ML-r2SCAN predicts that Sr2Cu2Ga15 (space group R-3m) has a luminous transmittance of a 10 nm thick film of 11 %.
ML-r2SCAN predicts that Sr3GePt (space group Pmc21) has a luminous transmittance of a 10 nm thick film of 35 %.
ML-r2SCAN predicts that Sc5Sn3S (space group P63/mcm) has a luminous transmittance of a 10 nm thick film of 27 %.
ML-r2SCAN predicts that Y12TaIn7Ga8 (space group C2) has a luminous transmittance of a 10 nm thick film of 23 %.
ML-r2SCAN predicts that LiCo2Rh (space group P-3m1) has a luminous transmittance of a 10 nm thick film of 21 %.
ML-r2SCAN predicts that La2Sc5VFe6Pt3 (space group P2/m) has a luminous transmittance of a 10 nm thick film of 25 %.
ML-r2SCAN predicts that HfGaAs2 (space group P-3m1) has a luminous transmittance of a 10 nm thick film of 31 %.
ML-r²SCAN+rVV10 predicts that ScIn5S4 (space group P63mc) has a luminous transmittance of a 10 nm thick film of 38 %.
ML-r2SCAN predicts that V4C2SbS (space group P-6m2) has a luminous transmittance of a 10 nm thick film of 29 %.
ML-r2SCAN predicts that SrMg2Al4 (space group Cm) has a luminous transmittance of a 10 nm thick film of 14 %.
ML-r2SCAN gives ScTiCu (space group P4/nmm) a luminous transmittance of a 10 nm thick film of 26 %.
ML-r2SCAN gives TiRh4Zn2Sn (space group P4/mmm) a luminous transmittance of a 10 nm thick film of 18 %.
ML-r2SCAN gives Ba3IrO7 (space group P4/mbm) a luminous transmittance of a 10 nm thick film of 57 %.
ML-r2SCAN predicts that VCu9Ir8Ru3 (space group R3m) has a luminous transmittance of a 10 nm thick film of 12 %.
ML-r2SCAN predicts that CsIn2Co2 (space group I4/mmm) has a luminous transmittance of a 10 nm thick film of 30 %.
ML-r2SCAN gives BaSrMg6 (space group Amm2) a luminous transmittance of a 10 nm thick film of 41 %.